This document contains no calculations or measurements, only machine-learned estimates of what each named method would give. Some random noise has been added.

Estimated neutral-pair binding energy for the V_Y defect adjacent to one Te atom in place of a host O atom in Y2O3 (ML-HSE06): 5.2 eV.
If ML-HSE06 is used for HfSiO4 (I41/amd) with interstitial Na sitting right next to Al occupying one Hf site (remark: all defects neutral), the resulting binding energy is 6.6 eV.
The ML-HSE06 data give the binding energy (cost of moving the two defects far apart, all species neutral) for a vacancy on the S sublattice and Ti substituting for Mo in adjacent positions in the bulk 2H-MoS2 lattice as 1.37 eV.
Density functional theory with ML-HSE06 puts the neutral-pair binding energy for substitutional F on the O site as a nearest neighbour of the B interstitial in monoclinic HfO2 at about -0.42 eV.
For a system consisting of a defect pair in 3C-SiC with B on the Si sublattice next to As on the C sublattice (remark: all defects neutral), the ML-HSE06 binding energy is 3.63 eV.
For the O monovacancy and the Br-on-O substitution side by side in tetragonal SrTiO3, the defect-pair binding energy (all species neutral, positive for attraction) at the ML-HSE06 level of theory is 0.5 eV.
Based on ML-HSE06, the defect-pair binding energy for the S_O substitutional defect paired with a single Mo atom replacing Si at nearest-neighbour distance in ZrSiO4 (I41/amd) (remark: all defects neutral) is estimated at 1.1 eV.
Method: ML-HSE06; property: defect-defect binding energy; structure: one Pt atom in place of a host C atom adjacent to N on the C sublattice in diamond (remark: all defects neutral); value: 4.1 eV.
